A fitted model's guesses for possibly hypothetical materials

| Formula | Symmetry | Functional | Predicted energy band gap [eV] |
|---|---|---|---|
| TlSeO$_2$Cl | P2$_1$/m, No. 11 | ML-hybrid DFT (HSE06) | 2.92 |
| AlO(NO$_3$) | P2$_1$/c, No. 14 | ML-hybrid DFT (HSE06) | 5.12 |
| Si3C2N6 | R-3c | ML-hybrid DFT (HSE06) | 3.76 |
| C$_{18}$H$_{16}$S$_2$ | P$\bar{1}$, No. 2 | ML-hybrid DFT (HSE06) | 3.33 |
| CaFe$_2$(HVO$_4$)(VO$_4$)$_2$ | P2$_1$/c, No. 14 | ML-hybrid DFT (HSE06) | 3.57 |
| Be7CaPb6Ti2O24 | Cm | ML-hybrid DFT (HSE06) | 2.45 |
| Na$_3$VO$_4$ | Fmmm, No. 69 | ML-hybrid DFT (HSE06) | 5.44 |
| La$_3$SbAs$_2$ | Immm, No. 71 | ML-hybrid DFT (HSE06) | 0.00 |
| Rb3Na3V4In2O16 | P-1 | ML-GW (G0W0@r2SCAN) | 6.00 |
| Sr$_3$Bi$_8$ZnO$_{24}$ | P$\bar{3}$1m, No. 162 | ML-hybrid DFT (HSE06) | 2.29 |
| TaSb$_3$O$_7$ | P1, No. 1 | ML-DD-RSH-CAM with spin-orbit coupling | 4.09 |
| BaCa$_2$Al$_6$C$_6$ | Pnma, No. 62 | ML-evGW0 | 1.79 |
| Hf$_2$ZnInFe$_2$Co$_2$ | P$\bar{6}$2m, No. 189 | ML-hybrid DFT (HSE06) | 0.00 |
| TaNbB4O11 | R-3c | ML-G0W0 with spin-orbit coupling | 5.27 |
| Be$_2$PuO$_4$ | I$\bar{4}$2d, No. 122 | ML-hybrid DFT (HSE06) | 2.98 |
| K$_2$VCl$_4$F$_2$ | C2/m, No. 12 | ML-hybrid DFT (HSE06) | 3.02 |